The V_{Mg} defect in ZnCdMg₂S₄ in I4̄2m (in the growth that favours it most) was studied in ML-r2SCAN with HSE06 band edges (remark: further charges may be stable), where its formation energy with Fermi level in mid gap equals 2.03 eV.

As on S's site in Ga2S3 in Cmc21 was studied in an ML model of the study of a defect (r2SCAN, against HSE06's band edges) (remark: further charges may be stable), where its defect's formation energy in mid-gap, under the growth that favours it equals 0.75 eV.

Within ML-r2SCAN with HSE06 band edges, the Seᵢ defect in Ce₂LiRbSe₄ in Cmcm (in the growth that favours it most) (remark: further charges may be stable) is found to have a formation energy with Fermi level in mid gap of 1.25 eV.

Within ML-r2SCAN with HSE06 band edges, the Ag_{Ca} defect in TiCa₂S₄ in P1̄ (in the growth that favours it most) (remark: further charges may be stable) is found to have a formation energy with Fermi level in mid gap of 0.62 eV.

Within ML-r2SCAN with HSE06 band edges, the O_{P} defect in RhP₂ in P2₁/c (in the growth that favours it most) (remark: further charges may be stable) is found to have a formation energy with Fermi level in mid gap of 1.69 eV.

Within an ML model of the study of a defect (r2SCAN, against HSE06's band edges), Mn on Ge's site in CdZnGe2P4 in I-4 (remark: further charges may be stable) is found to have a defect's formation energy in mid-gap, under the growth that favours it of 0.93 eV.

Within ML-r2SCAN with HSE06 band edges, N on O's site in CaWO4 in I41/a (in the growth that favours it most) (remark: further charges may be stable) is found to have a formation energy with Fermi level in mid gap of 2.10 eV.

The Si_{B} defect in AlB₃C₃ in C2/m (in the growth that favours it most) was studied in ML-r2SCAN with HSE06 band edges (remark: further charges may be stable), where its formation energy with Fermi level in mid gap equals 1.64 eV.

Within ML-r2SCAN+rVV10 with HSE06 band edges, the Ru_{Se} defect in ScCuBaTe₂Se in Cmcm (in the growth that favours it most) (remark: further charges may be stable) is found to have a formation energy with Fermi level in mid gap of 2.52 eV.

The Zr_{Al} defect in AlP in F4̄3m (in the growth that favours it most) was studied in ML-r2SCAN with HSE06 band edges (remark: further charges may be stable), where its formation energy with Fermi level in mid gap equals 1.98 eV.

The S_{Se} defect in LiKSe in P4/nmm was studied in an ML model of the study of a defect (r2SCAN+rVV10, against HSE06's band edges) (remark: further charges may be stable), where its defect's formation energy in mid-gap, under the growth that favours it equals 0.04 eV.

The F_{Te} defect in In₂Te₃ in I4₁md (in the growth that favours it most) was studied in ML-r2SCAN+rVV10 with HSE06 band edges (remark: further charges may be stable), where its formation energy with Fermi level in mid gap equals 1.42 eV.

Within ML-r2SCAN+rVV10 with HSE06 band edges, Fe vacancy in Fe3Se4 in I41 (in the growth that favours it most) (remark: further charges may be stable) is found to have a formation energy with Fermi level in mid gap of 0.64 eV.

The I_{Se} defect in InSbSe in Cm (in the growth that favours it most) was studied in ML-r2SCAN+rVV10 with HSE06 band edges (remark: further charges may be stable), where its formation energy with Fermi level in mid gap equals 0.88 eV.

Se vacancy in AlGeSe3 in R-3 (in the growth that favours it most) was studied in ML-r2SCAN+rVV10 with HSE06 band edges (remark: further charges may be stable), where its formation energy with Fermi level in mid gap equals 1.29 eV.

Within an ML model of the study of a defect (r2SCAN+rVV10, against HSE06's band edges), the Cuᵢ defect in ZnSiP₂ in I4̄2d (remark: further charges may be stable) is found to have a defect's formation energy in mid-gap, under the growth that favours it of 1.53 eV.

The O_{N} defect in CuSi₂N₃ in Cmc2₁ was studied in an ML model of the study of a defect (r2SCAN+rVV10, against HSE06's band edges) (remark: further charges may be stable), where its defect's formation energy in mid-gap, under the growth that favours it equals 1.74 eV.

Within ML-r2SCAN with HSE06 band edges, O on N's site in GaInN2 in I-42d (in the growth that favours it most) (remark: further charges may be stable) is found to have a formation energy with Fermi level in mid gap of -0.56 eV.

Within an ML model of the study of a defect (r2SCAN, against HSE06's band edges), interstitial Cu in Ba2YTaO6 in I4/m (remark: further charges may be stable) is found to have a defect's formation energy in mid-gap, under the growth that favours it of 2.97 eV.

The Ru_{Ta} defect in TaCu₂TlS₄ in Ama2 was studied in an ML model of the study of a defect (r2SCAN, against HSE06's band edges, with one trapped carrier's self-interaction removed) (remark: further charges may be stable), where its defect's formation energy in mid-gap, under the growth that favours it equals 1.21 eV.

Cerium on the cobalt site in rhombohedral CeCuZn7Co15S32 in R3m (at the chemical potential limit most favorable to the defect) was studied in ML-r2SCAN with HSE06 band edges (remark: further charges may be stable), where its formation energy with Fermi level in mid gap equals 2.36 eV.

Within ML-r2SCAN with HSE06 band edges, interstitial Ni in Ba2Bi2O5 in P21/c (in the growth that favours it most) (remark: further charges may be stable) is found to have a formation energy with Fermi level in mid gap of 1.26 eV.

Within an ML model of the study of a defect (r2SCAN, against HSE06's band edges), the Sᵢ defect in PdSi₆₄ in P4̄3m (remark: further charges may be stable) is found to have a defect's formation energy in mid-gap, under the growth that favours it of 2.38 eV.

The Bᵢ defect in In₂Cu₂SeS₃ in C2 was studied in an ML model of the study of a defect (r2SCAN, against HSE06's band edges) (remark: further charges may be stable), where its defect's formation energy in mid-gap, under the growth that favours it equals 3.13 eV.

Within ML-r2SCAN+rVV10 with HSE06 band edges, the As_{Se} defect in AlGaAg₂Se₄ in I4̄ (in the growth that favours it most) (remark: further charges may be stable) is found to have a formation energy with Fermi level in mid gap of 0.99 eV.

The N_{O} defect in In₂Ca₃Si₃O₁₂ garnet (in the growth that favours it most) was studied in ML-r2SCAN with HSE06 band edges (remark: further charges may be stable), where its formation energy with Fermi level in mid gap equals 2.91 eV.

The C_{O} defect in TaYO₄ in P2/c (in the growth that favours it most) was studied in ML-r2SCAN with HSE06 band edges (remark: further charges may be stable), where its formation energy with Fermi level in mid gap equals 3.59 eV.

Within ML-r2SCAN with HSE06 band edges, a K-for-Rb substitution in monoclinic rubidium rhenium oxide (Rb5ReO6) in C2/m (at the chemical potential limit most favorable to the defect) (remark: further charges may be stable) is found to have a formation energy with Fermi level in mid gap of -0.13 eV.

The V_{In} defect in Ga₄In₂O₉ in P3̄c1 (in the growth that favours it most) was studied in ML-r2SCAN with HSE06 band edges (remark: further charges may be stable), where its formation energy with Fermi level in mid gap equals 4.71 eV.

The Mgᵢ defect in CaMg₅H₁₀C₁₁O₁₁ in P1̄ (in the growth that favours it most) was studied in ML-r2SCAN with HSE06 band edges (remark: further charges may be stable), where its formation energy with Fermi level in mid gap equals 3.65 eV.

Within ML-r2SCAN with HSE06 band edges, the Sm_{Zn} defect in Sc₂ZnO₄ spinel (in the growth that favours it most) (remark: further charges may be stable) is found to have a formation energy with Fermi level in mid gap of 0.54 eV.

The Hf_{La} defect in Ag₅LaF₈ in I4̄m2 was studied in an ML model of the study of a defect (r2SCAN, against HSE06's band edges) (remark: further charges may be stable), where its defect's formation energy in mid-gap, under the growth that favours it equals 0.81 eV.